compound, functional, remark, barrier height for holes going from the first layer to the second layer [eV]
In0.4375Ga0.5625As0.6875Sb0.3125/AlAs0.25Sb0.75 on GaSb(001), ML-HSE06 + SOC, this method failed a lab check, 0.26
"Al0.875Ga0.125As0.625P0.375/CdMgS (Cd fraction 0.125) interface, coherently strained to (001)-oriented GaAs", ML-HSE06 + SOC, this method failed a lab check, 1.97
GaN/Mg0.125Zn0.875O on In0.125Ga0.875N(0001), ML-HSE06 + SOC, this method failed a lab check, 0.08
"AlGaP (Al fraction 0.0625)/Zn0.5625Cd0.4375S0.8125Te0.1875 interface, coherently strained to (110)-oriented GaAs", ML-HSE06 + SOC, this method failed a lab check, 0.49
"AlAs/InAlAs (In fraction 0.25) interface, coherently strained to (001)-oriented In0.25Ga0.75As", ML-HSE06 + SOC, this method failed a lab check, -0.11
"InGaP (In fraction 0.3125)/In0.4375Al0.375Ga0.1875P interface, coherently strained to (001)-oriented GaAs", ML-HSE06 + SOC, this method failed a lab check, 0.27
"AlAs/GaAsSb (Sb fraction 0.0625) interface, coherently strained to (001)-oriented InP", ML-HSE06 + SOC, this method failed a lab check, -0.64
InAs0.0625P0.9375/InP on AlAs0.25Sb0.75(001), ML-HSE06 + SOC, this method failed a lab check, 0.02